Surrogate-model predictions

{"compound": "gallium(III) nitride", "system": "C on the N site adjacent to Y on the Ga site (C(N)–Y(Ga))", "method": "surrogate HSE", "remark": "shallow levels aren't counted", "(0/-1) defect level above the top of the valence band [eV]": 1.4}
{"compound": "HZO", "space_group": "Pc", "system": "Al on the Zr site adjacent to W on the Hf site (Al(Zr)–W(Hf)), chemically ordered alloy", "method": "ML-estimated HSE", "remark": "shallow levels aren't counted", "(+2/+1) defect level above the top of the valence band [eV]": 0.68}
{"compound": "C", "space_group": "Fd-3m", "system": "Te on C's site next to interstitial Mn", "method": "estimated HSE", "remark": "shallow levels aren't counted", "(+2/+1) defect level above the top of the valence band [eV]": 1.89}